Surrogate-model predictions

TiSb2 (110) (I4/mcm) covered by TaRu (101) (P4/mmm) was studied in ML-predicted r2SCAN+rVV10, where its W_sep equals 3.19 J/m2.
ScRh3 (100) (Pm-3m) covered by ZrMo2 (110) (Fd-3m) was studied in ML-predicted r2SCAN+rVV10, where its W_sep equals 5.46 J/m2.
DyNiSb (100) (F-43m) covered by ZnIn2Te4 (100) (I-4) was studied in ML-predicted r2SCAN+rVV10, where its W_sep equals 1.3 J/m2.
Within ML-predicted r2SCAN+rVV10, AuBr (001) (P42/ncm) covered by MgS (100) (Fm-3m) is found to have a W_sep of 0.2 J/m2.
Within ML-predicted r2SCAN+rVV10, ZnAs (010) (Pbca) covered by TaRu (101) (P4/mmm) (remark: this method failed a lab check: work of separation) is found to have a W_sep of 2.58 J/m2.
Within ML-predicted r2SCAN+rVV10, YB2 (10-10) (P6/mmm) covered by Ag3Sn (021) (Pmmn) is found to have a W_sep of 2.4 J/m2.
Bi2Te3 (0001) (R-3m) covered by NaHF2 (11-20) (R-3m) was studied in ML-predicted r2SCAN+rVV10, where its W_sep equals 0.22 J/m2.
Within ML-predicted r2SCAN+rVV10, SrMg (100) (Pm-3m) covered by HfB12 (110) (Fm-3m) is found to have a W_sep of 3.1 J/m2.